Estimated by a model fitted to DFT

| Formula | Theory | Remark | Result |
|---|---|---|---|
| SmRh(110) (Pm3̄m)/Nb₆C₅(111̄) (C2/m) junction | ML-r²SCAN+rVV10 | - | separation work 3.07 J m-2 |
| FeNi₃(110) (Pm3̄m)/Cu(100) (Fm3̄m) junction | ML-r²SCAN+rVV10 | - | separation work 4.01 J m-2 |
| TaRu(110) (P4/mmm)/ZrRu(100) (Pm3̄m) junction | ML-r²SCAN+rVV10 | - | separation work 5.31 J m-2 |
| La₂O₂S(011̄1) (P3̄m1)/La₂O₂Se(011̄1) (P3̄m1) junction | ML-r²SCAN+rVV10 | - | separation work 1.45 J m-2 |
| YGe(010) (Cmcm)/GaP(110) (F4̄3m) junction | ML-r²SCAN+rVV10 | this method failed a lab check: work of separation | separation work 1.49 J m-2 |
| Os(0001) coating on NiSi₂(110) | ML-r²SCAN+rVV10 | this method has passed no lab check, and failed one on pairs that react | ideal work of separation (W_sep) 4.23 J m-2 |
| Zr₃Al₃C₅(0001) (P6₃/mmc)/TiGe₂(111) (Fddd) junction | ML-r²SCAN+rVV10 | - | separation work 2.01 J m-2 |
| P63/mmc AgCoO2(0001) on Fm-3m K2SiF6(111) | ML-r²SCAN+rVV10 | - | separation work 0.35 J m-2 |
| NbP(001) (I4₁md)/Zn(0001) (P6₃/mmc) junction | ML-r²SCAN+rVV10 | - | separation work 3.18 J m-2 |
| Bi₂MoO₆(120) (Pca2₁)/PbO(100) (Pbcm) junction | ML-r²SCAN+rVV10 | - | separation work 0.4 J m-2 |
| Pm-3m Na3OCl(110) on Pnma YScO3(100) | ML-r²SCAN+rVV10 | - | separation work 0.82 J m-2 |
| InSb(110) (F4̄3m)/DyNiSb(110) (F4̄3m) junction | ML-r²SCAN+rVV10 | - | separation work 1.56 J m-2 |
| TbAsO₄(100) (I4₁/amd)/LiCoO₂(0001) (R3̄m) junction | ML-r²SCAN+rVV10 | - | separation work 0.89 J m-2 |
| Na(110) (Im3̄m)/AlWO₄(201̄) (C2/m) junction | ML-r²SCAN+rVV10 | this method failed a lab check: work of separation | separation work 1.66 J m-2 |
| P41212 Ti5Si4(001) on Pnma SrZnO2(101) | ML-r²SCAN+rVV10 | this method failed a lab check: work of separation | separation work 2.41 J m-2 |
| BaCl₂(100) (Pnma)/SnO₂(110) (P4₂/mnm) junction | ML-r²SCAN+rVV10 | - | separation work 0.85 J m-2 |
| TiB₂(101̄2) (P6/mmm)/MnF₂(110) (P4₂/mnm) junction | ML-r²SCAN+rVV10 | this method failed a lab check: work of separation | separation work 1.97 J m-2 |
| Pmc21 ScAlN2(100) [wurtzite (11-20)] on Pbam Ca2SnO4(010) | ML-r²SCAN+rVV10 | - | separation work 1.72 J m-2 |
| I4/mmm Bi2O2Te(103) on Pnma LaLuO3(100) | ML-r²SCAN+rVV10 | - | separation work 1.09 J m-2 |
| Ti₃SiC₂(0001) (P6₃/mmc)/Li₂S(111) (Fm3̄m) junction | ML-r²SCAN+rVV10 | this method failed a lab check: work of separation | separation work 0.97 J m-2 |
| Fe₄N(100) (Pm3̄m)/CaWO₄(001) (I4₁/a) junction | ML-r²SCAN+rVV10 | this method failed a lab check: work of separation | separation work 1.52 J m-2 |
| Na₂S(110) (Fm3̄m)/Mg₂Si(110) (Fm3̄m) junction | ML-r²SCAN+rVV10 | - | separation work 1.34 J m-2 |
| Pnma NiGe(001) on Pmn21 Cu2HgSiSe4(010) | ML-r²SCAN+rVV10 | this method failed a lab check: work of separation | separation work 0.78 J m-2 |
| Zr₂Ni(101) (I4/mcm)/Ru₅Si₃(010) (Pbam) junction | ML-r²SCAN+rVV10 | - | separation work 4.59 J m-2 |
| BaAl₂O₄(0001) (P6₃22)/Cs₂HgO₂(001) (I4/mmm) junction | ML-r²SCAN+rVV10 | - | separation work 1.12 J m-2 |
| Rh(111) coating on Ta-ended Ta₂N(101̄1) | ML-r²SCAN+rVV10 | this method has passed no lab check, and failed one on pairs that react | ideal work of separation (W_sep) 5.66 J m-2 |
| Fm-3m PtSn2(110) on Pm-3m RbAu(110) | ML-r²SCAN+rVV10 | this method failed a lab check: work of separation | separation work 0.9 J m-2 |
| ZrTe(101̄1) (P6̄m2)/AlGaN₂(100) (Pmc2₁) [wurtzite (11-20)] junction | ML-r²SCAN+rVV10 | this method failed a lab check: work of separation | separation work 1.9 J m-2 |
| Zn(0001) coating on Li₂CO₃(001) | ML-r²SCAN+rVV10 | this method failed a lab check: a work of adhesion's change between two substrates | ideal work of separation (W_sep) 0.28 J m-2 |
| DyH₂(111) (Fm3̄m)/NbN(100) (Fm3̄m) junction | ML-r²SCAN+rVV10 | - | separation work 2.1 J m-2 |
| P-31m Ta2N(0001) on Pm-3m Cu3Au(100) | ML-r²SCAN+rVV10 | - | separation work 4.69 J m-2 |
| P4/mmm NbIr(100) on I-42d ZnGeP2(101) | ML-r²SCAN+rVV10 | this method failed a lab check: work of separation | separation work 3.33 J m-2 |